Estimated by a model fitted to DFT

When Hf on Al's site next to interstitial Fe in alpha-Al2O3 in R-3c is calculated with surrogate DFT-HSE06 (remark: shallow levels aren't counted), the (+/0) level relative to the valence band maximum is 6.46 eV.
We ran ML-DFT-HSE06 on the beryllium-fluorine pair (Be_i–F_O) in α-quartz SiO2 in P3221, trigonal (remark: shallow levels aren't counted) and found that its (3+/+) level relative to the valence band maximum is 2.37 eV.
When the carbon-silver pair (CGa–AgGa) in α-GaN is calculated with surrogate DFT-HSE06, the pair binding energy for (Ag_Ga-C_Ga)⁻ from Ag_Ga²⁻ + C_Ga⁺ (energy cost of separating the pair) is 1.58 eV.
When the iron-arsenic pair (FeGa–AsGa) in zinc-blende GaAs in F-43m, cubic is calculated with ML-DFT-HSE06, the pair binding energy for (As_Ga-Fe_Ga)⁻ from As_Ga⁰ + Fe_Ga⁻ (energy cost of separating the pair) is 0.12 eV.
When the chlorine-beryllium pair (Cl_i–Be_C) in cubic C in Fd-3m, cubic is calculated with surrogate DFT-HSE06 (remark: shallow levels aren't counted), the (+/0) level relative to the valence band maximum is 1.27 eV.
We ran surrogate DFT-HSE06 on the hafnium-arsenic pair (HfZr–AsO) in m-ZrO2 and found that its pair binding energy for (As_O-Hf_Zr)⁺ from As_O⁺ + Hf_Zr⁰ (energy cost of separating the pair) is 0.05 eV.
We ran ML-estimated DFT-HSE06 on the copper-fluorine pair (Cu_i–F_O) in beta-Ga2O3 (remark: shallow levels aren't counted) and found that its (2+/0) level's depth below the conduction band minimum is 0.62 eV.
When the yttrium-nitrogen pair (YGe–NGe) in alpha-Ge is calculated with ML-predicted DFT-HSE06, the pair binding energy for (N_Ge-Y_Ge)⁻ from N_Ge⁰ + Y_Ge⁻ (energy cost of separating the pair) is 1.5 eV.